Estimates, from a fitted model

compound | ML-estimated dielectric constant
Cs2Eu2Ti3O10 (#139) | 33.2
Ta0.09P2.91N5 (#44) | 9.7
Ba2NiGe2O7 | 9.0
AgSN | 8.6
MgAlSiO4(OH) | 7.2
BaTi0.94Nb0.06O3 | 231
Sr2La5Sn2BrO13 | 20.0
Cu3V2S8 | 9.0
La2ZnO4 | 26.4
Li2.964Na0.156O4S | 6.3
NaEu4AgSO10 | 14.2
AgAlO7P2 | 7.9
F | 2.82
Hg0.94Zn0.06As2 | 24.0
P21/c La2MnCoS6 | 21.4
NiH8Si0.24C3.76N2O4 | 4.11